Machine-learning estimates, not calculations

[ML-predicted HSE06] fluorite CaF2, Ca monovacancy and Mo substituting for Ca side by side (remark: shallow levels aren't counted): +1/0 level, VBM-referenced = 1.12 eV
[ML-estimated HSE06] m-HfO2, S_O-Fe_i complex: reaction energy gain for S_O(0) + Fe_i(-2) → S_O–Fe_i(-2) = 0.78 eV
[estimated HSE06] wurtzite GaN (space group P63mc), C on Ga's site next to interstitial F: complex binding energy, C_Ga(+1) + F_i(-1) → C_Ga–F_i(0) = 1.48 eV
[estimated HSE06] C (space group Fd-3m), F at an interstitial site adjacent to an extra Fe atom between lattice sites: binding energy (positive if they attract) (between neutral defects) = 5.56 eV
[estimated HSE06] A-type La2O3, N_O-Co_i pair: E_B (neutral) = 2.32 eV
[surrogate HSE06] beta-Si3N4, Ca_Si substitution beside Al substituting for Si (remark: shallow levels aren't counted): -2/-3 thermodynamic level (from VBM) = 2.79 eV
[ML-predicted HSE06] monoclinic ZrO2 (space group P21/c), F_O-Be_i pair: fixed-charge binding energy for F_O(+1) + Be_i(+2) → F_O–Be_i(+3) = -0.36 eV
[estimated r2SCAN] ZnTe (space group F-43m), Sb migration by the interstitial mechanism, zinc-blende, charge +3: migration barrier = 1.25 eV
[surrogate HSE06] 4H-SiC (space group P63mc), one Al atom in place of a host Si atom adjacent to F at an interstitial site: binding energy when E_F lies at the conduction band's bottom = -0.27 eV
[ML-predicted HSE06] bixbyite In2O3, substitutional Ca on the In site and F on the O sublattice side by side: defect-pair binding energy for Ca_In(-1) + F_O(+1) → Ca_In–F_O(0) = 0.73 eV
[ML-estimated r2SCAN] rhombohedral LaAlO3, W on interstitial sites [+4]: migration barrier = 2.28 eV
[ML-estimated r2SCAN] Pt, Co_Pt–V_Pt pair, fcc: migration barrier = 1.3 eV
[ML-predicted HSE06] α-Al2O3 (space group R-3c), nearest-neighbour pair of the C-on-O substitution and substitutional Sn on the Al site: fixed-charge binding energy for C_O(0) + Sn_Al(+1) → C_O–Sn_Al(+1) = 0.84 eV
[ML-predicted HSE06] Si (space group Fd-3m), Lu interstitial in the +3 charge state, diamond-cubic: migration barrier = 1.46 eV
[surrogate HSE06] cubic BN, nearest-neighbour configuration of I occupying one N site and the Be-on-B substitution: fixed-charge binding energy for Be_B(-1) + I_N(+2) → Be_B–I_N(+1) = 2.13 eV
[surrogate HSE06] beta-Ga2O3, Br on the O sublattice as a nearest neighbour of the Si-on-O substitution (remark: shallow levels aren't counted): +5/+3 charge-state transition energy above the VBM = 1.87 eV
[ML-HSE06] rutile SnO2, interstitial Cl as a nearest neighbour of a vacancy on the Sn sublattice: fixed-charge binding energy (q = -2) = 3.64 eV
[ML-estimated HSE06] sinoite (Si2N2O), nearest-neighbour pair of one C atom in place of a host O atom and the Ti_Si substitutional defect (remark: shallow levels aren't counted): transition level above valence band (-1/-2) = 3.63 eV